# Neural-network predictions for known or invented materials

When the Rb₂Ge₂Se₅(100) surface (space group C2/c, No. 15) (from the bulk band edges) is calculated with ML-hybrid DFT (HSE06), the ionization potential is 5.5 eV.
When the La₆BeMoO₁₆(001) surface (space group P2₁, No. 4) (from the bulk band edges) is calculated with ML-hybrid DFT (HSE06), the ionization potential is 6.7 eV.
We ran ML-DFT (r2SCAN) on the BiWO₄F(10-2) surface (space group C2/m, No. 12) (from the bulk band edges) and found that its ionization potential is 7.5 eV.
We ran ML-DFT (r2SCAN) on the Y₂(FPO₃)₃·F₂O(100) surface (space group C2/c, No. 15) (from the bulk band edges) and found that its ionization potential is 8.4 eV.
When the Sn₂OClF(001) surface (space group Cmme, No. 67) (from the bulk band edges) is calculated with ML-DFT (r2SCAN), the ionization potential is 5.8 eV.
When the (001) surface of LuBe2O6 (space group P-1) (from the bulk band edges) is calculated with ML-r²SCAN+U, the ionization potential is 6.9 eV.
We ran ML-hybrid DFT (HSE06) on the (111) surface of Mg5ZnO6 (space group C2/m) (from the bulk band edges) and found that its ionization potential is 5.9 eV.
When the (11-20) surface of Al3O3(PO4) (space group R3m) (from the bulk band edges) is calculated with ML-DFT (r2SCAN), the ionization potential is 8.4 eV.
When the (331) surface of Cs2PdCl6 (space group Fm-3m) (from the bulk band edges) is calculated with ML-hybrid DFT (HSE06), the ionization potential is 8.1 eV.
We ran ML-hybrid DFT (HSE06) on the SrZnAl₂S₅(010) surface (space group Pna2₁, No. 33) (from the bulk band edges) and found that its ionization potential is 6.9 eV.
We ran ML-hybrid DFT (HSE06) on the Ba₂CaAs₂(11-20) surface (space group P6₃cm, No. 185) (from the bulk band edges) and found that its ionization potential is 3.0 eV.
We ran ML-DFT (r2SCAN) on the (0001) surface of CdSi20As2 (space group P-3m1) (from the bulk band edges) and found that its ionization potential is 4.1 eV.
We ran ML-r²SCAN+U on the MnTaMoO₆(103) surface (space group P4₂nm, No. 102) (from the bulk band edges) and found that its ionization potential is 6.2 eV.
We ran ML-hybrid DFT (HSE06) on the (10-12) surface of AcScTeO6 (space group P-31c) (from the bulk band edges) and found that its ionization potential is 8.0 eV.
When the CaGa₂Se₄(01-14) surface (space group P-3m1, No. 164) (from the bulk band edges) is calculated with ML-r²SCAN+rVV10, the ionization potential is 5.2 eV.
When the (100) surface of Ca2C2O5 (space group P21/c) (from the bulk band edges) is calculated with ML-DFT (r2SCAN), the ionization potential is 6.2 eV.
We ran ML-hybrid DFT (HSE06) on the CuAuVO₅(101) surface (space group C2/m, No. 12) (from the bulk band edges) and found that its ionization potential is 8.0 eV.
We ran ML-DFT (r2SCAN) on the ZnGa₂O₄(110) surface (space group Imma, No. 74) (from the bulk band edges) and found that its ionization potential is 6.3 eV.
We ran ML-hybrid DFT (HSE06) on the Tl₂BaTe₂(01-12) surface (space group R-3m, No. 166) (from the bulk band edges) and found that its ionization potential is 4.0 eV.
We ran ML-DFT (r2SCAN) on the NaPO₃(11-20) surface (space group R3c, No. 161) (from the bulk band edges) and found that its ionization potential is 8.2 eV.
When the Y₂CrO₆(011) surface (space group P2₁/c, No. 14) (from the bulk band edges) is calculated with ML-DFT (r2SCAN), the ionization potential is 7.2 eV.
We ran ML-r²SCAN+U on the (001) surface of TaVP2O7 (space group P2) (from the bulk band edges) and found that its ionization potential is 4.9 eV.
We ran ML-hybrid DFT (HSE06) on the In₂GeTe(001) surface (space group I-42d, No. 122) (from the bulk band edges) and found that its ionization potential is 4.7 eV.
When the (100) surface of ZnP3O8 (space group P21/m) (from the bulk band edges) is calculated with ML-r²SCAN+U, the ionization potential is 7.4 eV.
When the NiNb₃F₁₈(10-10) surface (space group P321, No. 150) (from the bulk band edges) is calculated with ML-hybrid DFT (HSE06), the ionization potential is 11.3 eV.
When the SrTi₂O₅(001) surface (space group C2/m, No. 12) (from the bulk band edges) is calculated with ML-hybrid DFT (HSE06), the ionization potential is 5.5 eV.
We ran ML-r²SCAN+rVV10 on the (101) surface of RbFeCl4 (space group C2/c) (from the bulk band edges) and found that its ionization potential is 7.5 eV.
We ran ML-hybrid DFT (HSE06) on the Sr(BH₄)₂(010) surface (space group Pbcn, No. 60) (from the bulk band edges) and found that its ionization potential is 8.4 eV.
We ran ML-DFT (r2SCAN) on the Zn₃CdGe₆Ir₂O₂₄(010) surface (space group P1, No. 1) (from the bulk band edges) and found that its ionization potential is 7.0 eV.
We ran ML-hybrid DFT (HSE06) on the Ca₃Ti₈Zn₉O₂₀F₁₆(101) surface (space group I4/mmm, No. 139) (from the bulk band edges) and found that its ionization potential is 7.3 eV.
When the VCuAl₂O₄(0001) surface (space group P-6m2, No. 187) (from the bulk band edges) is calculated with ML-hybrid DFT (HSE06), the ionization potential is 4.5 eV.
When the half-Heusler LaPdBi(111) surface (from the bulk band edges) is calculated with ML-r²SCAN+rVV10, the ionization potential is 3.6 eV.